(10-11)-oriented Hf2Mn3Al surface in P63/mmc by ML-r2SCAN => E_surf 2.22 J/m²